# Output of a DFT surrogate for possibly hypothetical materials

ML-r²SCAN run on orthorhombic MoSnO4 (space group Pnna) (remark: without LO-TO splitting) finished: top optical phonon = 904 cm⁻¹
ML-r2SCAN+rVV10 run on triclinic RuCd8Hg7Te8S8 (space group P1) finished: shear modulus = 12.7 GPa
ML-r2SCAN+rVV10 run on cubic Laves phase PrMg2(100) on tetragonal AgAuF4(100) (remark: this method failed a lab check) finished: work of separation = 5.53 J/m²
ML-r2SCAN+rVV10 run on N4P2Br12 (space group P-1) finished: energy of formation = -0.17 eV per atom
ML-PBEsol+U, on the structure from r2SCAN+rVV10 run on Bi3Mn2SbSeS7 (space group Cm) finished: electronic permittivity = 12.7
ML-r2SCAN+rVV10 run on Au(001) coating on AlN(10−10) (wurtzite type) (remark: this method failed a lab check) finished: work of separation = 1.90 J/m²
ML-r²SCAN run on a-Hf0.52Ta0.31Si0.17O2.155 (remark: a learned potential made the glass) finished: static dielectric constant = 14.8
ML-r2SCAN with hybrid band edges run on amorphous Hf2Ho2O7 on monolayer MoTe2 (remark: a learned potential made the glass; this method failed a lab check; 4f levels left out) finished: electron barrier = 2.47 eV
ML-r²SCAN run on Sr3Pt (space group Cmcm), (110) surface finished: adsorption energy of H2O by r2SCAN = -0.80 eV
ML-r2SCAN+rVV10 with HSE06 band edges run on ML PdS2 on a NiSi2(111) electrode (remark: this method failed a lab check) finished: electron barrier = 0.69 eV
ML-HSE run on trigonal Mn2MgSb2(10-12) (space group P-3m1), from the bulk band edges finished: ionization potential = 4.56 eV
ML-r²SCAN run on RbScSe2 (space group R-3m) (remark: without LO-TO splitting) finished: top optical phonon = 261 cm⁻¹
ML-r²SCAN run on trigonal W2Pd2InZr3N4 (space group P-3m1), neutral missing N atom (v_N), N-rich conditions finished: defect formation energy = 2.44 eV
ML-r²SCAN run on W3Ca on an a-HfO2 substrate (remark: a learned potential made the glass; this method failed a lab check) finished: effective work function = 3.27 eV
ML-r2SCAN+rVV10 run on amorphous Te82Ni18 oxide (remark: a learned potential made the glass) finished: Young's modulus = 46.9 GPa
ML-r²SCAN run on Ag (space group Fm-3m), dilute Bi solute finished: heat of solution from its element = 0.58 eV
ML-r²SCAN run on monoclinic PtAgTeO6 (space group C2/c) (remark: without LO-TO splitting) finished: top optical phonon = 648 cm⁻¹
ML-r²SCAN run on orthorhombic Pd20TaZrYLa (space group Pmmm) finished: plasma frequency = 3.41 eV
ML-r2SCAN with hybrid band edges run on InSb–a-Ba0.6Si0.4O1.02N0.25 interface (remark: a learned potential made the glass; this method failed a lab check) finished: electron barrier = 2.87 eV
an ML model of the study of adsorption in HSE06 (starting from r2SCAN's structures) run on Nb2MoTi (space group Fm-3m), (110) surface finished: adsorption energy of H by HSE06 = -1.11 eV
ML-r2SCAN+rVV10 run on monoclinic Ho4SiGe3Cl4O12 (space group C2/m) finished: energy of formation = -2.89 eV per atom
ML-r²SCAN run on tetragonal Ni2AcSi2(103) (space group I4/mmm) finished: work function = 3.49 eV
ML-HSE run on monoclinic VHf2Te4 (space group C2/m) finished: estimated band gap = 0.00 eV
ML-r²SCAN run on Y3Ir on an a-SiO2 substrate (remark: a learned potential made the glass) finished: unrelaxed work of separation = 2.79 J/m²
ML-G0W0 with spin-orbit coupling run on monoclinic Mg9Bi2Te6 (space group C2) finished: estimated band gap = 2.40 eV
ML-r²SCAN run on triclinic K2Zr3P4Pd3S4 (space group P-1) finished: resistivity at 300 K = 79 μΩ cm
ML-r²SCAN run on Pb in Ir at 500 K finished: free energy of segregation to grain boundaries = -1.32 eV
ML-r²SCAN run on triclinic Zr2GaLiO6 (space group P-1) finished: electronic permittivity = 4.01
ML-r²SCAN run on Ba3Sn2Te4 (space group R-3m), (01-15) surface finished: surface energy = 0.26 J/m²
ML-r²SCAN run on rhombohedral Rh18IrTaMg4 (space group R-3m) finished: energy of formation = -0.26 eV per atom
ML-HSE run on cubic BeRuZrSi(110) (space group F-43m), from the bulk band edges finished: ionization potential = 3.98 eV
ML-HSE06 + spin-orbit coupling run on ZnS0.3125Se0.5625Te0.125/Al0.5625In0.4375As interface on a (001) Al0.75Ga0.25As substrate (remark: this method failed a lab check) finished: hole barrier from the first layer into the second = -0.63 eV